Estimates, from a fitted model

For each compound: ML-estimated forbidden gap [eV]; ML-estimated hardness [GPa]
Cu3NaBa2Se5: 0.42, 1.39
Ga10Nd2Zn8Rb2Se27: 2.35, 2.93
Ca4Sb2Se0.25S0.75: 1.45, 2.66
Cu6Fe9Gd2Te2S24: 0.39, 3.44
ScErSe3: 1.39, 2.64
Tb0.95W0.05N (Fm-3m): 1.34, 13.1
Na2HgGeTe4: 0.93, 0.91
CoBi2H6: 1.45, 1.72
SmBTa2O8: 4.43, 8.9
AgGdSrS3: 2.64, 2.14
AgBiIn2O6: 1.63, 5.8
Sr0.85Ba0.15SiAg2S4: 2.18, 1.98
In0.09Ga0.91N: 2.94, 14.4
Cu2Al6Ba3Se12S2: 2.77, 2.92
ordered Sr0.75Ca0.25Se: 3.72, 1.89
Ag3SeCl: 0.97, 0.469
YOBr: 5.78, 2.92
Ga2PtTe3: 0.71, 2.15
Mg0.9Cd0.1Ga2S4: 3.56, 3.55
K2BH5: 5.60, 1.23
MnC18Cl15O2: 2.18, 1.85
Sr9P4Se15: 2.42, 1.92
BaErAgS2.94Se0.06: 2.53, 2.41
ZrS1.65Se0.35: 1.59, 2.37